Properties predicted by machine learning for real and hypothetical materials (not first-principles results).

Compound; Space group; Case; Method; Remark; Transition level ε(0/-) measured from the VBM [eV]
ordered Ga0.875Al0.125As; F-43m, cubic; S_{As}; ML-r2SCAN with HSE06 band edges; further charges may be stable; 1.7
trilithium tantalate; C2/c, monoclinic; Zn_{Li}; ML-r2SCAN with HSE06 band edges; further charges may be stable; 5.2
Ca5SrO6; C2/m, monoclinic; N_{O}; ML-HSE06; further charges may be stable; 2.5
Zn4Al3Na5O11; Pbca, orthorhombic; V_{Na}; ML-r2SCAN with HSE06 band edges; further charges may be stable; 1.2
CdAg4Si2S7; Cc, monoclinic; Li_{Cd}; ML-r2SCAN with HSE06 band edges; further charges may be stable; 0.2
BiSnSbO6; P-31c; F on O's site; ML-HSE06; further charges may be stable; 2.9
SnHfS3; Pnma, orthorhombic; Nb_{Hf}; ML-r2SCAN+rVV10 with HSE06 band edges; further charges may be stable; 1.2
MgP2; Cmc21; interstitial P; ML-r2SCAN+rVV10 with HSE06 band edges; further charges may be stable; 1.1
Cd2GeSiAs4; I-4, tetragonal; Al_{Si}; ML-HSE06; further charges may be stable; 0.0
GaSe2; P1; Sb on Se's site; ML-DD-RSH-CAM; further charges may be stable; 1.2
AgBaTeF; P4/nmm, tetragonal; Pm_{Ag}; ML-HSE06; "further charges may be stable; 4f levels left out"; 2.3
calcium difluoride; P42/mnm, tetragonal; S_{F}; ML-r2SCAN with HSE06 band edges; further charges may be stable; 5.2
MgZn2Te3; Cc; Li on Mg's site; ML-DD-RSH-CAM; further charges may be stable; 0.1
Ca4AgAuO6; Cmcm; interstitial Au; ML-HSE06; further charges may be stable; 2.2
chalcopyrite magnesium germanium diarsenide; -; Ga_{Ge}; ML-r2SCAN with HSE06 band edges; further charges may be stable; 0.0
calcium indium sulfide; Cccm, orthorhombic; Li_{Ca}; ML-r2SCAN with HSE06 band edges; further charges may be stable; 0.5
MgPt3O6; Cmmm; N on O's site; ML-HSE06; further charges may be stable; 0.3
ordered Cd0.5Zn0.5Te; I-42d, tetragonal; Ga_{Te}; ML-r2SCAN+rVV10 with HSE06 band edges; further charges may be stable; 0.9
InSbSe; Pm, monoclinic; N_{Se}; ML-HSE06; further charges may be stable; 0.3
TiHo2O5; Pnma, orthorhombic; Ho_{Ti}; ML-HSE06; "further charges may be stable; 4f levels left out"; 0.8
barium dioxide; C2/c, monoclinic; V_{Ba}; ML-r2SCAN with HSE06 band edges; further charges may be stable; 0.9
ordered Hg0.125Cd0.875S; F-43m, cubic; Cd_{S}; ML-HSE06; further charges may be stable; 2.2
I-copper tungsten selenide; -; Se_{i}; ML-DD-RSH-CAM; further charges may be stable; 2.1
CuIn3P2Te2; P-4m2; S on P's site; ML-HSE06; further charges may be stable; 1.0
ZnNi4O5; C2/m, monoclinic; F_{O}; ML-r2SCAN with HSE06 band edges; further charges may be stable; 3.7
aluminium metaborate; P63/mmc, hexagonal; Br_{O}; ML-r2SCAN with HSE06 band edges; further charges may be stable; 5.3
Nb2Ba4O9; P63/m, hexagonal; Cl_{O}; ML-HSE06; further charges may be stable; 4.2
Sn2Zr3Se8; C2/m, monoclinic; Mg_{Zr}; ML-r2SCAN+rVV10 with HSE06 band edges; further charges may be stable; 0.0
Cd2MgSe2S; Cmc21, orthorhombic; Cl_{Se}; ML-r2SCAN+rVV10 with HSE06 band edges; further charges may be stable; 2.6
stannite copper zinc silicon selenide; -; V_{Si}; ML-r2SCAN with HSE06 band edges; further charges may be stable; 0.6
HfO2; P21/c; Sc on Hf's site; ML-PBE0; further charges may be stable; 1.0
AlHgCl4; P-42c, tetragonal; V_{Hg}; ML-r2SCAN with HSE06 band edges; further charges may be stable; 1.5